{"compound": "La₆V₂H₁₁C₆O₃", "space_group": "Pna2₁", "method": "ML-r²SCAN+rVV10 shifted to the HSE06 gap", "birefringence at long wavelengths": 0.128}
{"compound": "CrPdO₄(SO₄)", "space_group": "P1", "method": "ML-r²SCAN shifted to the HSE06 gap", "birefringence at long wavelengths": 0.38}
{"compound": "Ag₃SbTe₃", "space_group": "R3̄", "method": "ML-r²SCAN shifted to the HSE06 gap + spin-orbit coupling", "birefringence at long wavelengths": 0.43}
{"compound": "Sn₈H₁₂P₂O₃", "space_group": "P2₁", "method": "ML-r²SCAN+rVV10 shifted to the HSE06 gap", "birefringence at long wavelengths": 0.095}
{"compound": "Cs₂SiTe₃", "space_group": "C2/m", "method": "ML-r²SCAN shifted to the HSE06 gap", "birefringence at long wavelengths": 0.172}
{"compound": "LiCaNb₂O₆F", "space_group": "Imma", "method": "ML-r²SCAN shifted to the HSE06 gap", "birefringence at long wavelengths": 0.075}
{"compound": "KHP2O4", "space_group": "P21/c", "method": "ML-r²SCAN+rVV10 shifted to the HSE06 gap", "birefringence at long wavelengths": 0.050}
{"compound": "H₃₀C₁₅S₂N₆O₁₂", "space_group": "P2₁", "method": "ML-r²SCAN+rVV10 shifted to the HSE06 gap", "birefringence at long wavelengths": 0.120}
{"compound": "Li₂ThTiCoS₆", "space_group": "P1̄", "method": "ML-r²SCAN shifted to the HSE06 gap", "birefringence at long wavelengths": 0.35}
{"compound": "CsLa₂AuTe₄", "space_group": "Cmcm", "method": "ML-r²SCAN+rVV10 shifted to the HSE06 gap", "birefringence at long wavelengths": 0.087}
{"compound": "La₄HgOS₆", "space_group": "P6₃mc", "method": "ML-r²SCAN shifted to the HSE06 gap", "birefringence at long wavelengths": 0.0253}
{"compound": "RbH₂SI", "space_group": "Pmma", "method": "ML-r²SCAN+rVV10 shifted to the HSE06 gap", "birefringence at long wavelengths": 0.102}
{"compound": "ZnPO(FO3)2", "space_group": "P21/c", "method": "ML-r²SCAN+U shifted to the HSE06 gap", "birefringence at long wavelengths": 0.46}
{"compound": "Ba₄N₂HCl", "space_group": "R3̄m", "method": "ML-r²SCAN+rVV10 shifted to the HSE06 gap", "birefringence at long wavelengths": 0.0160}
{"compound": "AgInAt₄", "space_group": "I4̄", "method": "ML-r²SCAN+rVV10 shifted to the HSE06 gap", "birefringence at long wavelengths": 0.0105}
{"compound": "selenium(VI) oxide", "space_group": "P1̄", "method": "ML-r²SCAN shifted to the HSE06 gap", "birefringence at long wavelengths": 0.119}
{"compound": "BaCa₄U₃O₁₄", "space_group": "Cmce", "method": "ML-r²SCAN shifted to the HSE06 gap", "birefringence at long wavelengths": 0.031}
{"compound": "K2RbTl3Cd3Cl18", "space_group": "P21/m", "method": "ML-r²SCAN shifted to the HSE06 gap + spin-orbit coupling", "birefringence at long wavelengths": 0.031}
{"compound": "FrH₂Cl₃", "space_group": "C2/c", "method": "ML-r²SCAN+rVV10 shifted to the HSE06 gap", "birefringence at long wavelengths": 0.133}
{"compound": "NaAgPbBr₆", "space_group": "P312", "method": "ML-r²SCAN+rVV10 shifted to the HSE06 gap", "birefringence at long wavelengths": 0.31}
{"compound": "C8H12N6NiO6", "space_group": "P21/c", "method": "ML-r²SCAN+rVV10 shifted to the HSE06 gap", "birefringence at long wavelengths": 0.247}
{"compound": "B₃AsP₂", "space_group": "Imm2", "method": "ML-r²SCAN+rVV10 shifted to the HSE06 gap", "birefringence at long wavelengths": 0.0155}
{"compound": "GdY7O12", "space_group": "Immm", "method": "ML-r²SCAN shifted to the HSE06 gap", "birefringence at long wavelengths": 0.0023}
{"compound": "lanthanum(III) fluoride", "space_group": "Cmcm", "method": "ML-r²SCAN shifted to the HSE06 gap", "birefringence at long wavelengths": 0.0239}